Output of a DFT surrogate for materials that may not exist (not first-principles results)

Crystal, Space group, System, Method, Remark, Result
MnGeO₃, R3̄, -, ML-hybrid DFT (HSE06), -, high-frequency relative permittivity 3.9
Y₆CuSe₂S₃, C2/m, -, ML-DFT (r2SCAN), -, shear modulus 48 GPa
Ag₂Ga₂SeO₃, C2, "O on the Se site, growth conditions most conducive to defect formation", ML-r2SCAN with HSE06 band edges, further charges may be stable, defect formation energy with E_F halfway between the VBM and CBM 0.7 eV
Cu₂SiO₃, Cmc2₁, "(010) surface, from the bulk band edges", ML-hybrid DFT (HSE06), -, E_vac − E_VBM 6.2 eV
P6̄m2 TaN(101̄0) on top of P6₃/mmc K₃P(101̄1), -, -, ML-r2SCAN+rVV10, this method failed a lab check, interfacial work of separation 0.8 J/m²
NbGa₂Al, P4/mmm, (212) surface, ML-DFT (r2SCAN), -, work function 4.3 eV
Sr₃GeN₃, R3̄, (32̄1̄2) surface, ML-DFT (r2SCAN), -, E_vac − E_VBM 2.5 eV
Te-doped Cu at 550 K, -, -, ML-DFT (r2SCAN), -, ΔG_seg at grain boundaries -0.9 eV